Estimated by a model fitted to DFT

Crystal; Space group; Case; Functional; Remark; Result
monoclinic HfO2; -; silver substituting for hafnium paired with a molybdenum atom occupying a hafnium site; ML-HSE06; shallow levels aren't counted; thermodynamic charge transition level (-2/-3) from the valence band 3.98 eV
wurtzite GaN; P63mc; nearest-neighbour configuration of O on the N sublattice and one Li atom in an interstitial position; ML-predicted HSE06; shallow levels aren't counted; transition level above valence band (+2/0) 3.09 eV
θ-Al2O3; -; single C atom replacing O immediately neighbouring substitutional B on the Al site; surrogate HSE06; shallow levels aren't counted; transition level above valence band (+3/+2) 1.79 eV